A fitted model's guesses for real and hypothetical materials

We ran ML-r2SCAN+rVV10 on SrYCuS2Se (#63) and found that its F_vib(1000 K) is -404 meV/atom.